Surrogate-model predictions

surrogate r2SCAN+rVV10 predicts that cubic MgAu(110) grown on hexagonal Zr2InN(0001) has a work per unit area to separate the interface into two free surfaces of 2.92 J m-2. surrogate r2SCAN+rVV10 predicts that orthorhombic Ba3P4(010) grown on hexagonal MoTe2(0001) has a work per unit area to separate the interface into two free surfaces of 0.44 J m-2. surrogate r2SCAN+rVV10 predicts that rhombohedral SmSI(0001) grown on orthorhombic Pb2OClF(111) has a work per unit area to separate the interface into two free surfaces of 0.2 J m-2. surrogate r2SCAN+rVV10 predicts that the Sr-terminated orthorhombic perovskite-structured SrHfO3(101)/CuZn(110) interface (remark: this method failed a lab check: a work of adhesion's change between two substrates) has a reversible work per unit area to separate the interface into two free surfaces of 1.05 J m-2. surrogate r2SCAN+rVV10 predicts that cubic Ra(110) grown on W(110) [Im-3m] has a work per unit area to separate the interface into two free surfaces of 1.92 J m-2. surrogate r2SCAN+rVV10 gives cubic ThGe(100) grown on W(100) [Im-3m] a work per unit area to separate the interface into two free surfaces of 3.53 J m-2. surrogate r2SCAN+rVV10 gives Fm-3m Pd(111) on Im-3m Li(100) a work per unit area to separate the interface into two free surfaces of 3.06 J m-2. surrogate r2SCAN+rVV10 gives cubic ZnS(110) grown on tetragonal SrTiN2(001) a work per unit area to separate the interface into two free surfaces of 0.58 J m-2.